## V2AlC/3C-SiC(001)
ML-r²SCAN with HSE06 band edges results
remark: this method failed a lab check
electron barrier: 0.30 eV